# Learned estimates of DFT results for materials that may not exist

- Sr$_{3}$Tl$_{7}$Cu$_{3}$SiAu$_{4}$ (Pm): ML-r2SCAN lowest plasmon frequency 10.4 eV
- La$_{2}$RhZn$_{4}$Si$_{3}$ (P$\bar{4}$m2): ML-r2SCAN lowest plasmon frequency 14.2 eV
- SnNi$_{2}$Ru (P4/mmm): ML-r2SCAN lowest plasmon frequency 16.8 eV
- NaLi$_{3}$Pu$_{2}$N$_{2}$ (P2/m): ML-r2SCAN lowest plasmon frequency 11.1 eV
- CoRhAl (P4/nmm): ML-r2SCAN lowest plasmon frequency 19.1 eV
- Te$_{4}$Si (I4/mmm): ML-r2SCAN lowest plasmon frequency 14.8 eV
- LiCu2SeS (Pbcm): ML-r2SCAN lowest plasmon frequency 1.5 eV
- ScNi$_{2}$Ga$_{2}$ (Pmmn): ML-r2SCAN lowest plasmon frequency 14.7 eV
- Y4CrN3 (P63/mmc): ML-r2SCAN lowest plasmon frequency 12.8 eV
- LiLaBi$_{3}$ (Pbcm): ML-r2SCAN+rVV10 lowest plasmon frequency 13.1 eV
- Th$_{3}$Au$_{4}$Ge$_{2}$ (C2/m): ML-r2SCAN lowest plasmon frequency 13.5 eV
- Sc$_{3}$Al$_{3}$FeCu$_{2}$Pd$_{3}$ (R3m): ML-r2SCAN lowest plasmon frequency 14.0 eV
- AlRh$_{4}$Zn$_{2}$Ge (P4/mmm): ML-r2SCAN lowest plasmon frequency 19.5 eV
- Y$_{2}$Cu$_{6}$P$_{3}$ (P$\bar{6}$2m): ML-r2SCAN lowest plasmon frequency 16.6 eV
- La$_{5}$BiTe$_{5}$ (C2/m): ML-r2SCAN+rVV10 lowest plasmon frequency 1.1 eV
- Hf$_{5}$Ir$_{3}$ (P6$_{1}$22): ML-r2SCAN lowest plasmon frequency 15.9 eV